Estimates for ideal, clean interfaces

With ML-r²SCAN+rVV10, we obtain for a film of Cu(111) on LaInO3(100) (orthorhombic perovskite structure) (remark: this method failed a lab check: a work of adhesion's change between two substrates) a work of separation of 1.27 J/m².

Calculations on cubic TbZn(100) deposited on cubic Nb3Al2C(100) with ML-r²SCAN+rVV10 yield a work of separation of 3.47 J/m².

Calculations on rhombohedral Ti2O3(0001) deposited on cubic BaZrO3(110) with ML-r²SCAN+rVV10 (remark: this method failed a lab check: work of separation) yield a work of separation of 2.01 J/m².

With ML-r²SCAN+rVV10, we obtain for rhombohedral MgCN2(01-12) deposited on orthorhombic BiNbO4(010) a work of separation of 0.29 J/m².

With ML-r²SCAN+rVV10, we obtain for rhombohedral Ti8C5(01-15) deposited on orthorhombic K2PtS2(011) (remark: this method failed a lab check: work of separation) a work of separation of 1.07 J/m².

With ML-r²SCAN+rVV10, we obtain for Fd-3m TiW(111) [bcc (111)] on Pm-3m TmAu(110) a work of separation of 3.15 J/m².

With ML-r²SCAN+rVV10, we obtain for Pm-3m ScPd3(111) on R-3m Ba2PCl(0001) (remark: this method failed a lab check: work of separation) a work of separation of 0.83 J/m².

With ML-r²SCAN+rVV10, we obtain for P-62m Pd2Si(0001) on P-3m1 TiSe2(0001) a work of separation of 1.04 J/m².

Calculations on a film of La(111) on CaZrO3(001) (orthorhombic perovskite structure) with ML-r²SCAN+rVV10 (remark: this method failed a lab check: a work of adhesion's change between two substrates) yield a work of separation of 1.39 J/m².

Calculations on orthorhombic FeB(210) deposited on tetragonal SrNb4O6(001) with ML-r²SCAN+rVV10 yield a work of separation of 1.46 J/m².

With ML-r²SCAN+rVV10, we obtain for tetragonal Ta2Si(101) deposited on cubic Cr(110) a work of separation of 4.08 J/m².

Calculations on tetragonal MoSi2(110) deposited on cubic PtAl(111) with ML-r²SCAN+rVV10 yield a work of separation of 3.39 J/m².

With ML-r²SCAN+rVV10, we obtain for orthorhombic Gd3NbO7(100) deposited on tetragonal CuAlS2(110) a work of separation of 1.76 J/m².

Calculations on P4/mmm NbIr(101) on P-3m1 SnS2(0001) with ML-r²SCAN+rVV10 (remark: this method failed a lab check: work of separation) yield a work of separation of 2.51 J/m².

Calculations on cubic Li(100) deposited on orthorhombic BaPbO3(100) with ML-r²SCAN+rVV10 (remark: this method failed a lab check: work of separation) yield a work of separation of 4.43 J/m².

With ML-r²SCAN+rVV10, we obtain for cubic NdB6(111) deposited on cubic NdMg2(111) a work of separation of 2.19 J/m².